Machine-learning estimates, not calculations

* Rh(111)/BeO(10−10) interface: estimated r2SCAN+rVV10 (remark: this method failed a lab check: a work of adhesion's change between two substrates) W_sep 1 J m⁻²
* R-3m BaSiF6(10-10) on P4/mmm K2PtCl4(001): estimated r2SCAN+rVV10 W_sep 0.5 J m⁻²